Estimated by a model fitted to DFT

* cubic Pd (111) covered by hexagonal Ru (101̄1): ML-estimated r2SCAN+rVV10 work of separation 4.9 J/m²
* orthorhombic Ba₂ZnBi₂ (010) covered by cubic Cu₃Au (110): ML-estimated r2SCAN+rVV10 (remark: this method failed a lab check: work of separation) work of separation 1.4 J/m²
* cubic YAg (111) covered by tetragonal Sn (101): ML-estimated r2SCAN+rVV10 work of separation 2.3 J/m²
* hexagonal MoTe₂ (0001) covered by orthorhombic YGe (111): ML-estimated r2SCAN+rVV10 (remark: this method failed a lab check: work of separation) work of separation 0.6 J/m²
* Pt (111) coating on TiAl-terminated Ti₃AlN (111) (antiperovskite structure): ML-estimated r2SCAN+rVV10 (remark: this method has passed no lab check, and failed one on pairs that react) work of separation 5.8 J/m²
* F-43m NiMnSb(100) on Fm-3m Pt(100): ML-estimated r2SCAN+rVV10 work of separation 4.3 J/m²
* cubic MgAu (100) covered by cubic YbPd (111): ML-estimated r2SCAN+rVV10 work of separation 2.6 J/m²
* trigonal Ti₂O (0001) covered by cubic VIr₃ (100): ML-estimated r2SCAN+rVV10 work of separation 6.8 J/m²
* cubic Ag₂O (100) covered by tetragonal Mo₅Si₃ (100): ML-estimated r2SCAN+rVV10 (remark: this method failed a lab check: work of separation) work of separation 4 J/m²
* Cmcm Nb2B3(010) on Pm-3m RbCaF3(110): ML-estimated r2SCAN+rVV10 (remark: this method failed a lab check: work of separation) work of separation 0.8 J/m²
* cubic RuAl (100) covered by trigonal Ag₂F (101̄0): ML-estimated r2SCAN+rVV10 work of separation 3.1 J/m²
* cubic NbC (100) covered by cubic AuZn (100): ML-estimated r2SCAN+rVV10 work of separation 2.8 J/m²
* hexagonal YCo₅ (0001) covered by cubic Co (100): ML-estimated r2SCAN+rVV10 work of separation 4.2 J/m²
* tetragonal Mo₂N (001) covered by tetragonal IrO₂ (100): ML-estimated r2SCAN+rVV10 work of separation 4.1 J/m²
* cubic HoTl (111) covered by tetragonal ZrSiSe (001): ML-estimated r2SCAN+rVV10 work of separation 1.2 J/m²
* Fm-3m NiSi2(111) on Fd-3m LiZn(111): ML-estimated r2SCAN+rVV10 work of separation 1.7 J/m²
* TiO₂ (110) (P4₂/mnm) covered by orthorhombic ScGe (111): ML-estimated r2SCAN+rVV10 (remark: this method failed a lab check: work of separation) work of separation 1.4 J/m²
* Pm-3m BaMoO3(100) on Fm-3m Rh2P(100): ML-estimated r2SCAN+rVV10 work of separation 3.7 J/m²
* tetragonal WSi₂ (001) covered by orthorhombic CaTi₂O₄ (021): ML-estimated r2SCAN+rVV10 work of separation 3.1 J/m²
* Cd (0001) coating on Si₃N₄ (0001) (α-silicon nitride structure): ML-estimated r2SCAN+rVV10 (remark: this method failed its lab check) work of separation 0.7 J/m²
* P21/m MoTe2(001) on Fm-3m NaCl(110): ML-estimated r2SCAN+rVV10 (remark: this method failed a lab check: work of separation) work of separation 0.2 J/m²
* cubic Na₃OCl (100) covered by tetragonal CoSn₂ (110): ML-estimated r2SCAN+rVV10 (remark: this method failed a lab check: work of separation) work of separation 1.2 J/m²
* hexagonal Ru (101̄1) covered by orthorhombic Ru₂Si (001): ML-estimated r2SCAN+rVV10 work of separation 4.9 J/m²
* cubic Nb₃Ge (110) covered by orthorhombic Pd₂B (101): ML-estimated r2SCAN+rVV10 work of separation 4 J/m²